Formula & Method & Remark & Hole barrier from the first layer into the second [eV] \\
\hline
β-Al0.75In0.5Ga0.75O3/β-Al0.5Ga1.5O3 on β-Al0.75In0.25GaO3(−201) & an ML model of a dielectric-dependent hybrid + SOC & this method failed a lab check & 0.32 \\
K$_{0.5}$Ag$_{0.5}$Ta$_{0.5}$Nb$_{0.5}$O$_3$/Ba$_{0.5}$Pb$_{0.5}$TiO$_3$ interface on a (001) Ba$_{0.5}$Ca$_{0.5}$HfO$_3$ substrate & an ML model of a dielectric-dependent hybrid + SOC & this method failed a lab check & -0.36 \\
β-Al$_{0.5}$Ga$_{1.5}$O$_3$/β-In$_{0.5}$Ga$_{1.5}$O$_3$ interface on a (001) β-Al$_{0.5}$Ga$_{1.5}$O$_3$ substrate & an ML model of a dielectric-dependent hybrid + SOC & this method failed a lab check & -0.17 \\
β-In$_{0.5}$Ga$_{1.5}$O$_3$/β-Al$_{1.25}$Ga$_{0.75}$O$_3$ interface on a ($\bar{2}$01) β-Ga$_2$O$_3$ substrate & an ML model of a dielectric-dependent hybrid + SOC & this method failed a lab check & 0.59 \\
La$_{0.5}$Y$_{0.5}$InO$_3$/PbSn$_{0.5}$Ti$_{0.5}$O$_3$ interface on a (001) K$_{0.5}$Ag$_{0.5}$TaO$_3$ substrate & an ML model of a dielectric-dependent hybrid + SOC & this method failed a lab check & -0.69 \\
Ca$_{0.5}$Pb$_{0.5}$ZrO$_3$/Ba$_{0.5}$Ca$_{0.5}$Zr$_{0.75}$Ge$_{0.25}$O$_3$ interface on a (001) Ba$_{0.5}$Sr$_{0.5}$Zr$_{0.75}$Hf$_{0.25}$O$_3$ substrate & an ML model of a dielectric-dependent hybrid + SOC & this method failed a lab check & 1.28 \\
PbTiO$_3$/LaGaO$_3$ interface on a (001) K$_{0.5}$Na$_{0.5}$TaO$_3$ substrate & an ML model of a dielectric-dependent hybrid + SOC & this method failed a lab check & 1.22 \\
BaZrO3/Sr0.5Pb0.5Sn0.75Ge0.25O3 on KTa0.5Sb0.5O3(001) & an ML model of a dielectric-dependent hybrid + SOC & this method failed a lab check & -0.80 \\
β-Al$_{0.25}$In$_{0.25}$Ga$_{1.5}$O$_3$/β-Al$_{0.5}$In$_{0.5}$GaO$_3$ interface on a (001) β-Al$_{0.5}$In$_{0.5}$GaO$_3$ substrate & an ML model of a dielectric-dependent hybrid + SOC & this method failed a lab check & -0.13 \\
β-Ga$_2$O$_3$/β-Al$_{0.25}$Ga$_{1.75}$O$_3$ interface on a (010) β-In$_{0.25}$Ga$_{1.75}$O$_3$ substrate & an ML model of a dielectric-dependent hybrid + SOC & this method failed a lab check & -0.03 \\
SrSnO$_3$/BaZrO$_3$ interface on a (001) PbHf$_{0.25}$Sn$_{0.75}$O$_3$ substrate & an ML model of a dielectric-dependent hybrid + SOC & this method failed a lab check & -0.23 \\
β-AlGaO$_3$/β-Al$_{0.75}$In$_{0.25}$GaO$_3$ interface on a ($\bar{2}$01) β-Al$_{0.25}$Ga$_{1.75}$O$_3$ substrate & an ML model of a dielectric-dependent hybrid + SOC & this method failed a lab check & -0.26 \\
BaSnO$_3$/KNbO$_3$ interface on a (001) Sr$_{0.5}$Pb$_{0.5}$TiO$_3$ substrate & an ML model of a dielectric-dependent hybrid + SOC & this method failed a lab check & -0.48 \\
BaTiO3/NaTa0.5Sb0.5O3 on Ba0.5Pb0.5TiO3(001) & an ML model of a dielectric-dependent hybrid + SOC & this method failed a lab check & 0.80 \\
Bi₀.₅La₀.₅InO₃/BiSc₀.₅Al₀.₅O₃ heterojunction, coherently strained to (001)-oriented KTaO₃ & an ML model of a dielectric-dependent hybrid + SOC & this method failed a lab check & 0.19 \\
β-AlIn$_{0.5}$Ga$_{0.5}$O$_3$/β-Al$_{0.75}$Ga$_{1.25}$O$_3$ interface on a (010) β-Ga$_2$O$_3$ substrate & an ML model of a dielectric-dependent hybrid + SOC & this method failed a lab check & -0.07 \\
KNbO3/Ba0.5Sr0.5TiO3 on Sr0.5Pb0.5Hf0.25Sn0.75O3(001) & an ML model of a dielectric-dependent hybrid + SOC & this method failed a lab check & -0.07 \\
SrSnO$_3$/KNb$_{0.75}$Sb$_{0.25}$O$_3$ interface on a (001) LaScO$_3$ substrate & an ML model of a dielectric-dependent hybrid + SOC & this method failed a lab check & -0.50 \\
Ba$_{0.5}$Sr$_{0.5}$Zr$_{0.75}$Hf$_{0.25}$O$_3$/KTaO$_3$ interface on a (001) KTaO$_3$ substrate & an ML model of a dielectric-dependent hybrid + SOC & this method failed a lab check & -0.15 \\
β-Al0.75In0.5Ga0.75O3/β-Al1.25Ga0.75O3 on β-Al0.75Ga1.25O3(−201) & an ML model of a dielectric-dependent hybrid + SOC & this method failed a lab check & 0.68 \\
β-Al$_{0.75}$Ga$_{1.25}$O$_3$/β-Al$_{0.25}$In$_{0.5}$Ga$_{1.25}$O$_3$ interface on a (001) β-Al$_{0.25}$Ga$_{1.75}$O$_3$ substrate & an ML model of a dielectric-dependent hybrid + SOC & this method failed a lab check & -0.28 \\
SrSn$_{0.25}$Ti$_{0.75}$O$_3$/SrSnO$_3$ interface on a (001) BaSn$_{0.25}$Ti$_{0.75}$O$_3$ substrate & an ML model of a dielectric-dependent hybrid + SOC & this method failed a lab check & 0.74 \\
KNbO$_3$/PbTiO$_3$ interface on a (001) SrZr$_{0.5}$Ti$_{0.5}$O$_3$ substrate & an ML model of a dielectric-dependent hybrid + SOC & this method failed a lab check & -0.88 \\
LaGaO$_3$/BaTiO$_3$ interface on a (001) LaInO$_3$ substrate & an ML model of a dielectric-dependent hybrid + SOC & this method failed a lab check & -0.28 \\